Output of a DFT surrogate for materials that may not exist (not first-principles results).

With ML-DFT (r2SCAN), we obtain for monoclinic Ag1 O6 Os1 Sr3 (Pm, No. 6) a magnon bandwidth W of 25 meV.
Calculations on Na6Nb2SnCl2O9 (Pmn21) with ML-r2SCAN and r2SCAN+rVV10 yield a refractive index n of 1.7.
With ML-DFT (r2SCAN), we obtain for orthorhombic Ga15 Tb4 Zr1 (Pmma, No. 51) an optical reflectivity R at 550 nm of 66 %.
With ML-DFT (r2SCAN), we obtain for Hf4NiAg (P4/mmm) an interband contribution to ε_2 at 0.5 eV of 54.